* MgO glass: ML-r2SCAN+rVV10 (remark: a learned potential made the glass) density ρ 2.96 g/cm^3
* Fm-3m hafnium dodecaboride (111) contact on P63mc beryllium oxide (10-10): ML-r2SCAN+rVV10 with HSE06 band edges (remark: this method failed a lab check) Schottky barrier to the conduction band 4.88 eV
* orthorhombic Sr2PtRhO2 in Pmmm: ML-r²SCAN bulk elastic modulus 115 GPa
* trigonal SrCa7Zn4O12 in P3m1: ML-PBE0 formation energy -2.48 eV/atom
* hexagonal HfGa3Sn2 in P63/mmc: ML-r²SCAN room-temperature resistivity 23.6 uOhm cm
* amorphous Sc55S33Y12 oxide: an ML model of a learned potential density ρ 3.70 g/cm^3
* beta-bismuth(III) oxide, O-site F: ML-HSE (remark: further charges may be stable) (+1/0) CTL above the VBM 2.66 eV
* monoclinic Ca2Sn2Ir2Pt5Rh in Pm: ML-r²SCAN bulk elastic modulus 166 GPa
* triclinic C26H32I2VP4O2 in P-1: ML-r2SCAN+rVV10 conduction-band effective mass 14.1 m₀
* rhombohedral Al8Cr8Te3S3 in R-3m: ML-r2SCAN+rVV10 (remark: without LO-TO splitting) highest Γ-point phonon frequency 468 cm-1
* amorphous W90Ge5Ti5 oxide: ML-r2SCAN+rVV10 (remark: a learned potential made the glass) formation energy -2.23 eV/atom
* carbon in ruthenium at 800 K: ML-r²SCAN free energy of solute segregation to grain boundaries -1.04 eV